Machine-learning estimates, not calculations

## SrPd₂(111) [Fd3̄m]/PdTe(0001) [P6₃/mmc]
ML-predicted r2SCAN+rVV10 results
interface separation energy: 1.84 J/m2

## Fm-3m VN(100) on F-43m ZnTe(100)
ML-predicted r2SCAN+rVV10 results
remark: this method failed a lab check: work of separation
interface separation energy: 0.61 J/m2

## MgAu(100) [Pm3̄m]/NbN(100) [Fm3̄m]
ML-predicted r2SCAN+rVV10 results
interface separation energy: 2.32 J/m2

## Fm-3m LaH2(110) on Pnma Sb2S3(100)
ML-predicted r2SCAN+rVV10 results
remark: this method failed a lab check: work of separation
interface separation energy: 2.05 J/m2

## FeNi(001) [P4/mmm]/SrSi₆N₈(110) [Imm2]
ML-predicted r2SCAN+rVV10 results
remark: this method failed a lab check: work of separation
interface separation energy: 4.04 J/m2

## Ta₆S(001) [C2/c]/MgTi₂O₅(001) [Cmcm]
ML-predicted r2SCAN+rVV10 results
remark: this method failed a lab check: work of separation
interface separation energy: 3.09 J/m2

## Pm-3m MgPd(100) on Imm2 Cu2GeTe3(010)
ML-predicted r2SCAN+rVV10 results
interface separation energy: 1.66 J/m2

## R3m NiS(02-21) on P-43m Cu3TaS4(110)
ML-predicted r2SCAN+rVV10 results
remark: this method failed a lab check: work of separation
interface separation energy: 0.7 J/m2

## TaS₂(0001) [P6₃/mmc]/Pt(111) [Fm3̄m]
ML-predicted r2SCAN+rVV10 results
interface separation energy: 1.64 J/m2

## P4/mbm YB4(100) on R-3c Al2O3(0001)
ML-predicted r2SCAN+rVV10 results
remark: this method failed a lab check: work of separation
interface separation energy: 2.51 J/m2

## Y₅Ge₃(0001) [P6₃/mcm]/Sr(0001) [P6₃/mmc]
ML-predicted r2SCAN+rVV10 results
interface separation energy: 1.36 J/m2

## LaCu₂(101̄1) [P6/mmm]/LiO(0001) [P6₃/mmc]
ML-predicted r2SCAN+rVV10 results
remark: this method failed a lab check: work of separation
interface separation energy: 5.26 J/m2

## TiSi₂(001) [Cmcm]/YbIn(110) [Pm3̄m]
ML-predicted r2SCAN+rVV10 results
interface separation energy: 1.98 J/m2

## Ba₂ZnSb₂(010) [Ibam]/CdS(112̄0) [P6₃mc]
ML-predicted r2SCAN+rVV10 results
interface separation energy: 0.93 J/m2

## Mo₃Ge(100) [Pm3̄n]/Sr₃SnO(100) [Pm3̄m]
ML-predicted r2SCAN+rVV10 results
interface separation energy: 2.45 J/m2

## PtSn₂(110) [Fm3̄m]/ZrSiO₄(100) [I4₁/amd]
ML-predicted r2SCAN+rVV10 results
remark: this method failed a lab check: work of separation
interface separation energy: 0.43 J/m2

## Pmmn Cu3Ge(001) on Im-3m W(110)
ML-predicted r2SCAN+rVV10 results
interface separation energy: 3.65 J/m2

## MnSe(100) [Fm3̄m]/TlCl(100) [Pm3̄m]
ML-predicted r2SCAN+rVV10 results
interface separation energy: 0.35 J/m2

## NbTe₄(100) [P4/mcc]/SiC₂N₄(110) [Pn3̄m]
ML-predicted r2SCAN+rVV10 results
remark: this method failed a lab check: work of separation
interface separation energy: 0.21 J/m2

## Nb₃Si(110) [P4₂/n]/Ti(101̄1) [P6₃/mmc]
ML-predicted r2SCAN+rVV10 results
interface separation energy: 4.45 J/m2

## film of Pt₃Sn(111) on GeO₂(0001) (quartz type)
ML-predicted r2SCAN+rVV10 results
remark: this method failed a lab check: a work of adhesion's change between two substrates
work of interfacial separation per unit area: 0.5 J/m2

## P-3m1 Nd2O2Se(01-11) on Fm-3m MnSe(100)
ML-predicted r2SCAN+rVV10 results
interface separation energy: 1.02 J/m2

## film of Li(110) on sinoite-type Si₂N₂O(010)
ML-predicted r2SCAN+rVV10 results
remark: this method failed its lab check
work of interfacial separation per unit area: 2.52 J/m2

## Ti₂AlC(0001) [P6₃/mmc]/ThTe(111) [Pm3̄m]
ML-predicted r2SCAN+rVV10 results
interface separation energy: 2.61 J/m2

## Pt(100) [Fm3̄m]/SrTl(111) [Pm3̄m]
ML-predicted r2SCAN+rVV10 results
interface separation energy: 3.37 J/m2

## ZrSiS(001) [P4/nmm]/RuO₂(110) [P4₂/mnm]
ML-predicted r2SCAN+rVV10 results
interface separation energy: 0.72 J/m2

## P63/mmc WS2(0001) on P-421m BaTe3(101)
ML-predicted r2SCAN+rVV10 results
interface separation energy: 0.26 J/m2

## P-6m2 WC(10-10) on I-42d ZnGeAs2(100)
ML-predicted r2SCAN+rVV10 results
remark: this method failed a lab check: work of separation
interface separation energy: 1.61 J/m2

## Er(0001) [P6₃/mmc]/Hf₂Ge(112) [I4/mcm]
ML-predicted r2SCAN+rVV10 results
interface separation energy: 3.03 J/m2

## TaNi₂(110) [I4/mmm]/B(101̄1) [R3̄m]
ML-predicted r2SCAN+rVV10 results
remark: this method failed a lab check: work of separation
interface separation energy: 4.76 J/m2

## YB₂(101̄1) [P6/mmm]/K₂PtCl₄(001) [P4/mmm]
ML-predicted r2SCAN+rVV10 results
remark: this method failed a lab check: work of separation
interface separation energy: 2 J/m2

## Pm-3m YPt3(110) on Pa-3 PtAs2(100)
ML-predicted r2SCAN+rVV10 results
remark: this method failed a lab check: work of separation
interface separation energy: 2.98 J/m2